Machine-learning estimates, not calculations

rhombohedral TeO3(01-12) on top of cubic ZnS(110); ML-estimated r2SCAN+rVV10; ideal work of separation 1.45 J/m²
cubic Au(110) on top of orthorhombic LaRh(010); ML-estimated r2SCAN+rVV10; ideal work of separation 2.86 J/m²
tetragonal AcOCl(001) on top of cubic GaSb(100); ML-estimated r2SCAN+rVV10; ideal work of separation 0.53 J/m²
monoclinic Al2O3(100) on top of cubic PtP2(100); ML-estimated r2SCAN+rVV10; ideal work of separation 0.4 J/m²
cubic TmIn3(100) on top of cubic YMg(110); ML-estimated r2SCAN+rVV10; ideal work of separation 2.12 J/m²
Tl(0001) deposited on LaInO3(010) (orthorhombic perovskite type); ML-estimated r2SCAN+rVV10 (remark: this method failed a lab check: a work of adhesion's change between two substrates); ideal work of separation 1.7 J/m²
hexagonal LaGa2(0001) on top of trigonal TiTe2(0001); ML-estimated r2SCAN+rVV10; ideal work of separation 1.74 J/m²
orthorhombic YGe(010) on top of tetragonal ZnF2(101); ML-estimated r2SCAN+rVV10 (remark: this method failed a lab check: work of separation); ideal work of separation 1.72 J/m²
cubic Cr(110) on top of tetragonal W2B(211); ML-estimated r2SCAN+rVV10; ideal work of separation 4.83 J/m²
monoclinic Ni5Ge3(100) on top of cubic TiTc(110); ML-estimated r2SCAN+rVV10; ideal work of separation 4.14 J/m²
orthorhombic NiSi(011) on top of orthorhombic Cs2S3(110); ML-estimated r2SCAN+rVV10 (remark: this method failed a lab check: work of separation); ideal work of separation 0.68 J/m²
Ga(010) deposited on Nb2C(0001) (anti-CdI2 type); ML-estimated r2SCAN+rVV10 (remark: this method has passed no lab check, and failed one on pairs that react); ideal work of separation 3.81 J/m²
cubic Li3Sb(110) on top of cubic YNiBi(110); ML-estimated r2SCAN+rVV10; ideal work of separation 1.76 J/m²
orthorhombic GeAsSe(001) on top of orthorhombic ZnO2H2(101); ML-estimated r2SCAN+rVV10; ideal work of separation 0.26 J/m²
cubic HoTl(100) on top of rhombohedral Bi4Se3(0001); ML-estimated r2SCAN+rVV10; ideal work of separation 2.65 J/m²
tetragonal Nb3B2(100) on top of orthorhombic Cu2HgSiS4(110); ML-estimated r2SCAN+rVV10 (remark: this method failed a lab check: work of separation); ideal work of separation 2.37 J/m²